Estimates only: a machine-learned model predicted what each named method would give, and no value below is a calculation or measurement. Some random noise has been added.

System: the Zr–C complex (Zr_{Si}–C_{Si}) in zinc-blende Si0.5Ge0.5 (compositionally ordered alloy); functional: ML-estimated HSE06 hybrid DFT; binding energy (positive if they attract) (between neutral defects): 0.34 eV.
The ML-estimated HSE06 hybrid DFT data give the pairwise binding energy for the La_W substitutional defect and an empty W lattice site in adjacent positions in the WS2 monolayer lattice (remark: all defects neutral) as about 1.2 eV.
ML-estimated HSE06 hybrid DFT | the Bi-Ta pair (Bi_{Sn}–Ta_{Sn}) in α-OSn (P4/nmm) | binding energy (positive if they attract) (between neutral defects) | about 0.4 eV
We report the ML-estimated HSE06 hybrid DFT incremental interstitial binding energy for interstitial Ru trapped by a vacancy decorated with two C on adjacent substitutional sites in germanium (remark: all defects neutral) as 3.97 eV.
We consider interstitial Hf next to interstitial Hf in diamond-cubic Ge (Fd-3m), for which the ML-estimated HSE06 hybrid DFT complex binding energy (neutral defects, positive means attraction) is about 1.6 eV.
For an added Cl atom on top of the layer and a single In atom replacing W side by side in WSe2 monolayer (remark: all defects neutral), the ML-estimated HSE06 hybrid DFT binding energy is 0.7 eV.
For the complex formed by a vanadium substitutional on Ge and Mn in an interstitial position in zinc-blende SiGe (F-43m, an ordered alloy), the binding energy of the complex for neutral defects (positive = bound) at the ML-estimated HSE06 hybrid DFT level of theory is 2.0 eV.
The entry for H incorporated on the O sublattice paired with a vanadium interstitial defect in monoclinic zirconia records the ML-estimated HSE06 hybrid DFT binding energy (positive if they attract) (between neutral defects) as about 1.8 eV.
Within ML-estimated r2SCAN meta-GGA, the relaxed interfacial work of separation for B-type pentoxide-type Nb2O5 (111) covered first with 9.9 atoms/nm² of C and then with W (110) (remark: not checked against measurements) comes to about 0.4 J/m^2.
At the ML-estimated r2SCAN+rVV10 level, the relaxed separation energy per unit area for a film of Bi (0001) on TaN-terminated TaN (10-11) (tungsten carbide type) with 0.50 ML of B at the interface (remark: this method has passed no lab check, and failed one on pairs that react) is 0.8 J/m^2.
Method: ML-estimated HSE06 hybrid DFT; property: total neutral-cluster binding energy; structure: a single BiSb3V defect in diamond cubic Si (Fd-3m); value: 6.50 eV.
